Estimates from a network trained on simulations (not simulated directly):

ML-optB86b-vdW gives NbPd4Al5 in P4/mmm a predicted band gap of 0.0 eV.